Estimates, from a fitted model

For each compound: ML-estimated formation enthalpy per atom [eV atom⁻¹]; ML-estimated Debye temperature [K]; ML-estimated highest phonon frequency [cm⁻¹]; ML-estimated thermal expansion coefficient [10⁻⁶/K]; ML-estimated bulk modulus B [gigapascals]
As1 Pt1 -0.43 196 222 10.7 154
Er1 Hf2 P5 Sr2 -1.44 325 336 10.1 82
Cl1 Cs1 F16 K4 Sn2 -2.63 209 662 34.5 21.8
KTlO2 -1.21 290 437 16.1 84
Cl10 Cs4 Mg3 -2.33 203 346 33.6 23.1
Mn1.5Ce0.5N0.914 -0.86 433 592 13.0 133
Be2 Ge1 Na2 O5 -2.49 609 956 11.7 93
Hf0.7Ti0.3GeO4 -2.79 526 842 5.5 213
Ba4 Ca1 O5 -2.93 312 319 15.6 80
V1 Zr1 (Pm-3m, #221) -0.05 211 228 7.3 109
BaO6 -0.81 221 1384 28.8 24.4
H1 Sb1 Se1 -0.04 169 1593 21.5 17.0
N3 Rb3 W1 -0.52 190 962 23.7 34.1
K2 S4 Te1 -0.72 195 402 29.8 16.8
Al2 Mg1 Os1 S6 -1.07 332 484 9.0 72
Cl2 Te1 -0.51 148 314 29.1 14.9
Mn1 Ni2 Si1 (Fm-3m, #225) -0.44 350 298 13.1 168
Ca5Rh3 -0.35 239 222 17.4 55
Cl6 Er1 K2 Na1 -2.42 217 286 31.8 20.3
F3 P1 Pr2 (Ibam, #72) -3.51 350 389 13.4 92
NaBrO2F2 -1.10 253 771 43.1 21.6
BaTb 0.00 129 93.6 17.1 17.5
NaTbF4 -3.99 375 420 16.6 78
Cd3Cu2 -0.04 259 199 21.4 90
Bi1 Cd1 0.01 119 110 16.2 34.9
Ba1 Cr2 K2 O8 -2.29 302 929 24.4 41.9
In1.6Sc0.4O3 (Ia-3, #206) -2.34 453 662 8.4 184
Ni0.5Ge2.5O4 -1.70 409 828 10.9 79
Cl6 K2 Pb1 -1.51 152 293 37.3 13.5
Al1 Cs3 H6 -0.33 191 1409 25.4 13.6
CsZnF3 (Pm-3m) -2.87 329 364 17.8 67
Hg3As2 (I41/acd) 0.07 133 217 18.6 44.6